Predictions of a model fitted to DFT for possibly hypothetical materials (not calculations).

ML-r²SCAN+rVV10 with HSE06 band edges run on Pm-3m YAg(100) on Pnma Tl2BeF4(001) (remark: this method failed a lab check) finished: Schottky barrier to the conduction band = 1.24 eV
ML-r²SCAN+rVV10 with HSE06 band edges run on Imm2 Cu2GeTe3(010) on F-43m ZnSe(110) (remark: this method failed a lab check) finished: Schottky barrier to the conduction band = 1.03 eV
ML-r²SCAN+rVV10 with HSE06 band edges run on film of RuO2(110) [P42/mnm] on HfO2(100) [Pca21], fit 2 (remark: this method failed a lab check) finished: Schottky barrier to the conduction band = 3.53 eV
ML-r²SCAN+rVV10 with HSE06 band edges run on P213 RhSi(100) on Fm-3m CaTe(100) (remark: this method failed a lab check) finished: Schottky barrier to the conduction band = 1.04 eV
ML-r²SCAN+rVV10 with HSE06 band edges run on P-6m2 TaN(11-20) on Fd-3m Mg2GeO4(111) (remark: this method failed a lab check) finished: Schottky barrier to the conduction band = 0.88 eV
ML-r²SCAN+rVV10 with HSE06 band edges run on film of RhSi(100) [P213] on Bi2O2Te(101) [I4/mmm] (remark: this method failed a lab check) finished: Schottky barrier to the conduction band = -0.47 eV
ML-r²SCAN+rVV10 with HSE06 band edges run on film of Zr(0001) [P63/mmc] on CaO(100) [Fm-3m] (remark: this method failed a lab check) finished: Schottky barrier to the conduction band = 0.96 eV
ML-r²SCAN+rVV10 with HSE06 band edges run on film of Ag(100) [Fm-3m] on LaSe2(100) [P21/c] (remark: this method failed a lab check) finished: Schottky barrier to the conduction band = -0.21 eV
ML-r²SCAN+rVV10 with HSE06 band edges run on Fm-3m YSe(100) on P-3m1 CaZn2P2(0001) (remark: this method failed a lab check) finished: Schottky barrier to the conduction band = 0.48 eV
ML-r²SCAN+rVV10 with HSE06 band edges run on P-6m2 MoC(10-10) on Fd-3m C(100) (remark: this method failed a lab check) finished: Schottky barrier to the conduction band = 3.92 eV
ML-r²SCAN+rVV10 with HSE06 band edges run on film of Rh(110) [Fm-3m] on AlP(100) [F-43m] (remark: this method failed a lab check) finished: Schottky barrier to the conduction band = 1.06 eV
ML-r²SCAN+rVV10 with HSE06 band edges run on Fm-3m Th(110) on Fm-3m SnTe(100), fit 4 (remark: this method failed a lab check) finished: Schottky barrier to the conduction band = 0.27 eV